# ML estimates for known or invented materials

* amorphous Sb41Se44S15: ML-r2SCAN+rVV10 (remark: a learned potential made the glass) formation energy per atom (E_form) -0.19 eV/atom
* amorphous SiO2–TeO2–CaO (54 mol% SiO2, 28 mol% TeO2, 18 mol% CaO): ML-r2SCAN+rVV10 (remark: a learned potential made the glass) formation energy per atom (E_form) -2.48 eV/atom
* amorphous Sc3As10Se70S17 (at.%): ML-r2SCAN+rVV10 (remark: a learned potential made the glass) formation energy per atom (E_form) 0.00 eV/atom
* amorphous B30H45N25 (density 2.270 g/cm³): ML-r2SCAN+rVV10 (remark: a learned potential made the glass) formation energy per atom (E_form) -0.38 eV/atom
* amorphous Ti80Ni13W7: ML-r2SCAN (remark: a learned potential made the glass) formation energy per atom (E_form) 0.01 eV/atom
* amorphous W23Hf21Ga6Te50 (at.%): ML-r2SCAN+rVV10 (remark: a learned potential made the glass) formation energy per atom (E_form) -0.25 eV/atom
* amorphous ZnO–HfO2–Ga2O3 (62.5 mol% ZnO, 33.3 mol% HfO2, 4.2 mol% Ga2O3): ML-r2SCAN+rVV10 (remark: a learned potential made the glass) formation energy per atom (E_form) -2.44 eV/atom
* amorphous Cu10B15Te75 (at.%): ML-r2SCAN (remark: a learned potential made the glass) formation energy per atom (E_form) 0.04 eV/atom